ML-r2SCAN gives O2Ag3In4 (C2/m) an unscreened Drude plasma energy of 4.15 eV.
ML-r2SCAN gives Ni7PdGe8 (P-1) an unscreened Drude plasma energy of 4.37 eV.
ML-r2SCAN predicts that Sc₆OTa₂ (P4₂/m) has an unscreened Drude plasma energy of 1.91 eV.
ML-r2SCAN gives Ca₂Ba₈Bi (P4/mmm) an unscreened Drude plasma energy of 1.46 eV.
ML-r2SCAN gives Ta2Co3Hf3 (Pmmm) an unscreened Drude plasma energy of 3.53 eV.
ML-r2SCAN gives Sr₂Pd₂Sn (P4/mbm) an unscreened Drude plasma energy of 3.67 eV.
ML-r2SCAN gives Ba₃YCu₈ (R3m) an unscreened Drude plasma energy of 3.17 eV.
ML-r2SCAN gives Ti5Mo6As (Immm) an unscreened Drude plasma energy of 3.63 eV.
ML-r2SCAN predicts that Sc₄Ru₂BGa (R3̄m) has an unscreened Drude plasma energy of 3.79 eV.
ML-r2SCAN gives Th₂AsPS₂ (Imm2) an unscreened Drude plasma energy of 2.78 eV.
ML-r2SCAN gives Ba₅Al₅Si (P6̄m2) an unscreened Drude plasma energy of 2.19 eV.
ML-r2SCAN gives LaHfAu₆ (R32) an unscreened Drude plasma energy of 3.91 eV.
ML-r2SCAN gives CoPd₆Au (P4/mmm) an unscreened Drude plasma energy of 5.68 eV.
ML-r2SCAN gives HfTi₂Zn (I4/mmm) an unscreened Drude plasma energy of 2.89 eV.
ML-r2SCAN predicts that Sc₂PdCa (Amm2) has an unscreened Drude plasma energy of 2.68 eV.
ML-r2SCAN gives ScOsAs (P-62m) an unscreened Drude plasma energy of 4.19 eV.
ML-r2SCAN gives RuNi₈ (I4/mmm) an unscreened Drude plasma energy of 5.72 eV.
ML-r2SCAN predicts that Ca2IrPd3Al4 (P-4m2) has an unscreened Drude plasma energy of 4.56 eV.
ML-r2SCAN gives ZrGa2Pt6 (C2/m) an unscreened Drude plasma energy of 4.02 eV.
ML-r2SCAN gives Y₃Ag₂Sn₄ (C2/m) an unscreened Drude plasma energy of 2.99 eV.
ML-r2SCAN gives Ge3Cu2Al2 (C2/m) an unscreened Drude plasma energy of 5.78 eV.
ML-r2SCAN predicts that Pd₄Si (Fdd2) has an unscreened Drude plasma energy of 4.52 eV.
ML-r2SCAN predicts that BaCaSbPd₃ (F222) has an unscreened Drude plasma energy of 2.54 eV.
ML-r2SCAN gives Nb₄SiP (P4/mcc) an unscreened Drude plasma energy of 3.73 eV.
ML-r2SCAN gives Hf3Ni20Si6 (Fm-3m) an unscreened Drude plasma energy of 2.45 eV.
ML-r2SCAN gives Ca₂Ag₂Sn₃ (Cmcm) an unscreened Drude plasma energy of 3.51 eV.
ML-r2SCAN gives Rb₄Ba₂Mg₃F₉ (P3m1) an unscreened Drude plasma energy of 2.02 eV.
ML-r2SCAN gives Hf₂Pd₂Sn (R3̄m) an unscreened Drude plasma energy of 2.89 eV.
ML-r2SCAN gives CaScMg₂ (P4/mmm) an unscreened Drude plasma energy of 4.08 eV.
ML-r2SCAN gives InSn₄GePd₆ (P2₁/c) an unscreened Drude plasma energy of 4.66 eV.
ML-r2SCAN gives Ca₂MgIn₅ (I4/mmm) an unscreened Drude plasma energy of 6.23 eV.
ML-r2SCAN gives Ca₄SiP (I4₁/amd) an unscreened Drude plasma energy of 2.54 eV.